Estimated by a model fitted to DFT

According to ML-estimated r²SCAN+rVV10, P4/nmm PaAs2(001) on Pmmn CuTe(001) has a work of separation of 0.6 J/m². According to ML-estimated r²SCAN+rVV10, the Hf3AlN(001) (Cmcm)/Ta2O5(100) (C2/c) interface (remark: this method failed a lab check: work of separation) has a work of separation of 2.43 J/m². At the ML-estimated r²SCAN+rVV10 level, Pm-3m VRh3(111) on R-3m Ba3P2O8(0001) (remark: this method failed a lab check: work of separation) shows a work of separation of 0.86 J/m². At the ML-estimated r²SCAN+rVV10 level, the Pt2B(10-10) (P6_3/mmc)/Au(110) (Fm-3m) interface shows a work of separation of 2.47 J/m².